Surrogate-model predictions

Calculations on W on Hf's site next to interstitial Cr in monoclinic HfO2 [P21/c] with surrogate hybrid DFT (HSE06) yield a pairing energy (energy released on pairing) for W_Hf′ + Cr_i′′ -> (W_Hf–Cr_i)′′′ of 0.91 eV. With ML-predicted hybrid DFT (HSE06), we obtain for a Ge–Mo defect pair (Ge_Al–Mo_Al) in 2H-aluminium nitride a pairing energy (energy released on pairing) for neutral pair from neutral constituents of 1.2 eV. Calculations on Y on Ga's site next to interstitial Be in wurtzite GaN [P63mc] with surrogate hybrid DFT (HSE06) yield a pairing energy (energy released on pairing) for Y_Ga× + Be_i•• -> (Y_Ga–Be_i)•• of 0.37 eV. With ML-estimated hybrid DFT (HSE06), we obtain for W on Zr's site next to Y on Zr's site in monoclinic ZrO2 [P21/c] a pairing energy (energy released on pairing) for W_Zr× + Y_Zr′ -> (W_Zr–Y_Zr)′ of 0.11 eV. Calculations on a Ti–Zn defect pair (Ti_Si–Zn_C) in 4H-carborundum with surrogate hybrid DFT (HSE06) yield a pairing energy (energy released on pairing) for neutral pair from neutral constituents of 0.98 eV. With estimated hybrid DFT (HSE06), we obtain for a N–Ta defect pair (N_O–Ta_Al) in alpha-aluminium oxide [R-3c] a pairing energy (energy released on pairing) for N_O′ + Ta_Al•• -> (N_O–Ta_Al)• of 1.96 eV.